Estimated by a model fitted to DFT

ML-predicted r2SCAN+rVV10 gives P63/mmc Cr2AlC(0001) on R-3 La4Ti3O12(0001) (remark: this method failed a lab check: work of separation) an interface separation energy of 1.67 J/m2.
ML-predicted r2SCAN+rVV10 gives NbIr3(111) (Pm-3m)/CoPt(001) (P4/mmm) an interface separation energy of 4.88 J/m2.
ML-predicted r2SCAN+rVV10 gives R-3m KYS2(10-14) on Pnnm InS(010) an interface separation energy of 0.87 J/m2.
ML-predicted r2SCAN+rVV10 predicts that IrGe(011) (Pnma)/Pd(110) (Fm-3m) has an interface separation energy of 3.21 J/m2.
ML-predicted r2SCAN+rVV10 predicts that Ta2GaC(0001) (P6_3/mmc)/PdCoO2(01-12) (R-3m) has an interface separation energy of 4.06 J/m2.
ML-predicted r2SCAN+rVV10 gives R-3m NaRhO2(0001) on I4/mmm Na2HgO2(001) an interface separation energy of 0.77 J/m2.
ML-predicted r2SCAN+rVV10 predicts that CuSe2(101) (Pnnm)/Pb(100) (Fm-3m) has an interface separation energy of 0.71 J/m2.
ML-predicted r2SCAN+rVV10 predicts that TaB(111) (Cmcm)/Ho2O2Se(01-11) (P-3m1) (remark: this method failed a lab check: work of separation) has an interface separation energy of 1.78 J/m2.